Machine-learned estimates follow: all values approximate what the named method would give, and none is a calculation or measurement. Some random noise has been added.

Our ML-predicted HSE06 estimate of the defect binding energy (pair and separate parts all uncharged, positive means bound) for substitutional Li on the Si site paired with the O-on-Ge substitution at nearest-neighbour distance in SiGe (F-43m) is 2.7 eV.
With ML-predicted r2SCAN, the minimum segregation energy (interface minus semiconductor interior, at the most favourable site) for Mg occupying one Ge site at the plane of contact between amorphous Ga2O3 and Ge(001) (remark: an idealized interface; a learned potential made the glass) is about -2.8 eV.
This section concerns the 1NN complex of a single S atom replacing O with vanadium on the Al sublattice in Al2O3 (C2/m), whose pair dissociation energy (energy needed to split the neutral pair into isolated neutral defects) in ML-predicted HSE06 is -0.30 eV.
If you need the segregation energy per atom (most stable interface position minus a position inside the semiconductor) for substitutional Be on the Si site at the boundary between Si(001) and a film of NbCr2 (remark: an idealized interface), ML-predicted r2SCAN gives -2.1 eV.
If ML-predicted r2SCAN is used for an extra Mo atom between lattice sites at the interface of V5Si3 (relaxed from COD 1539602) on Ge(001) (remark: an idealized interface), the resulting interface segregation energy (lowest-energy interface site minus semiconductor bulk site) is -3.6 eV.
[ML-predicted HSE06] The binding energy (drop in energy from two distant neutral defects to one neutral pair) for SiGe, ordered as zinc blende (the real alloy is random) containing La at a site normally held by Ge and one Y atom in place of a host Si atom as nearest neighbours is 2.33 eV.
